Rough figures, taken from calculations and perturbed at random.

Approximate DFT-HSE06 | the carbon-hydrogen pair (C_Al–H_i) in alpha-Al2O3 (remark: C_Al–H_i(+2) may not be converged) | metastable (2+/+) double donor level above the valence band | about 4.68 eV
What does approximate r2SCAN+rVV10 with HSE06 band edges give for the CBM of PbI2 relative to PtSeTe of a PbI2/PtSeTe van der Waals heterostructure? about -0.41 eV.
In this work, the (6+/4+) transition level above the valence band for carbon incorporated on the oxygen sublattice (C_O) in HfO2 (Pca2_1) (remark: the host may rearrange around C_O(+6); C_O(+6) may not be converged; the host may rearrange around C_O(+4)) at the approximate DFT-HSE06 level is 2.20 eV.
The value we adopt for the approximate DFT-r2SCAN E(solute at interface) − E(solute in bulk GaAs) of the hydrogen interstitial at the interface between Al0.25Ga0.75As and the GaAs(001) substrate (at a coverage of 0.78 × 10¹⁴ atoms cm⁻²) is about -0.03 eV.
The approximate DFT-HSE06 number for the 2D migration barrier in the (0 0 1) plane of the phosphorus–vacancy pair moving on the silicon sublattice in 4H-SiC (q = +1) (remark: The program warned of excitonic_instability at the lowest form or on the highest hop, so an electronic state may not be the lowest; At the highest saddle the closed shell isn't the lowest electronic state; If the spin changes on the way, to 2 unpaired electrons, the barrier in r2SCAN could be as low as 5.53 eV; If the spin changes on the way, to 2 unpaired electrons, the barrier in HSE06 could be as low as 6.24 eV) is 6.8 eV.
The approximate PBE0 prediction for the Eb for Ta_Hf^{×} + Zr_Hf^{×} ⇌ (Ta_Hf–Zr_Hf)^{×} (positive means attraction) of Ta on Hf's site next to Zr on Hf's site in HfO2 (Pca21) is about -0.17 eV.
The approximate r2SCAN+rVV10 result for the ideal work of separation (W_sep) of tetragonal Hf2Si(101)/orthorhombic MgGeN2(100) (remark: this method failed a lab check: work of separation) is 2.03 J/m2.
Q: What is the approximate DFT-HSE06 Eb for F_O^{•} + N_O′ ⇌ (F_O–N_O)^{×} (positive means attraction) for F on O's site next to N on O's site in alpha-SnO (P4/nmm)? A: 0.5 eV.
In the case of the carbon-carbon pair (C_O–C_O) in ordered Hf0.5Zr0.5O2 (Pc, ordered mixed crystal) (remark: a level of C_O–C_O may be missing), the Eb for neutral pair from neutral constituents (positive means attraction) from approximate DFT-HSE06 is 5.00 eV.
Within the approximate r2SCAN+rVV10 with HSE06 band edges approximation, the VBM of HfNCl relative to PbI2 for PbI2 on HfNCl (remark: this method failed a lab check: barrier for holes) takes the value -0.8 eV.
For the crystalline Sc/a-HfO2 interface, interfacial oxygen 2 nm⁻² (remark: a learned potential made the glass), the work of adhesion Wad for rigid separation at the approximate DFT-r2SCAN level of theory is 4.86 J/m2.
